Rough figures, taken from calculations and perturbed at random

## monoclinic HfO2, nearest-neighbor pair of F on the O site and C replacing an O atom
approximate HSE06 results
remark: C_O–F_O(+7) has rearranged away from the named sites; C_O–F_O(+7) may not be converged; the host may rearrange around C_O(+6); C_O(+6) may not be converged
binding energy (positive if they attract) (C_O(+6) + F_O(+1) → C_O–F_O(+7)): -1.38 eV

## hexagonal La2O3 [P-3m1], nearest-neighbour configuration of Sr occupying one La site and a single Sr atom replacing La
approximate HSE06 results
remark: the host may rearrange around Sr_La–Sr_La(0)
binding energy of the neutral pair: 1.58 eV

## monoclinic ZrO2, F on O's site next to Y on Zr's site
approximate HSE06 results
binding energy (positive if they attract) (F_O(+1) + Y_Zr(-1) → F_O–Y_Zr(0)): 0.68 eV

## beta-Si3N4, Al replacing a Si atom next to Mg substituting for Si
approximate HSE06 results
remark: the host may rearrange around Al_Si–Mg_Si(+1)
association energy for Al_Si(0) + Mg_Si(0) + h⁺ → Al_Si–Mg_Si(+1): 0.9 eV